Estimates, from a fitted model

Columns: ML-estimated band gap energy [eV]; ML-estimated enthalpy of formation [eV/atom]; ML-estimated bulk modulus [GPa]
CdAu$_{2}$(IO$_{3}$)$_{2}$: 2.67, -0.50, 43
Cu$_{2}$ZnSn$_{0.83}$Si$_{0.17}$S$_{4}$: 1.65, -0.60, 75
Cd$_{0.99}$Ga$_{0.01}$O: 2.53, -1.3, 150
ScNb2O4: 1.03, -3.0, 190
Ca$_{2}$WO$_{5}$: 3.91, -2.9, 110
LiGaGePb$_{3}$S$_{7}$: 2.14, -0.69, 38
Y$_{0.69}$La$_{0.31}$H$_{3}$: 2.31, -0.62, 75
Ni$_{0.93}$Nb$_{0.07}$O [R$\bar{3}$m, #166]: 3.47, -1.4, 190
CuInSe1.9Te0.1: 0.98, -0.51, 55
NI$_{0.9}$Br$_{0.1}$: 1.92, 0.43, 11
Gd$_{0.97}$Y$_{0.03}$BSb$_{2}$O$_{8}$: 3.49, -2.4, 130
InSnTe: 0.48, -0.28, 33
CdCuFSe: 1.85, -1.1, 69
Na$_{0.94}$Mn$_{0.2}$Co$_{0.8}$O$_{2}$: 1.23, -1.6, 140
Rb2HgBr4: 3.34, -1.4, 11
Zn$_{0.4}$Mg$_{0.6}$F$_{2}$: 9.65, -3.4, 100
Mn$_{0.6}$Mg$_{0.4}$GeN$_{2}$: 2.72, -0.56, 160
Zn$_{0.98}$Cd$_{0.02}$Hg$_{2}$SeO$_{6}$: 2.99, -0.9, 60
RbHg$_{0.08}$Bi$_{0.92}$Se$_{2}$: 0.91, -0.76, 30
MgBeSn2As4: 1.12, -0.28, 62
SbH2SeBO7: 4.42, -1.5, 35
In$_{0.95}$C$_{0.05}$Ga$_{3}$N$_{4}$ [P6$_{3}$mc, #186]: 2.53, -0.53, 170
SrSnHgSe4 [Fdd2]: 2.02, -0.9, 33
CsMnH$_{4}$Br$_{0.04}$Cl$_{2.96}$O$_{2}$ [Pcca, #54]: 5.23, -1.4, 17
Lu2ReSe6: 0.51, -1.2, 48
K$_{3}$Ta$_{2}$InTe$_{11}$: 0.97, -0.58, 19
SrPr$_{2}$Ta$_{2}$O$_{9}$: 4.21, -3.5, 130
Tl$_{3}$ClO$_{5}$: 2.66, -0.79, 63
SiRuS: 1.21, -0.60, 160
SrZnTe2: 1.71, -1.2, 36
CaHfGeS$_{5}$: 2.19, -1.4, 47
Y$_{1.98}$Eu$_{0.02}$SO$_{2}$: 4.74, -3.7, 120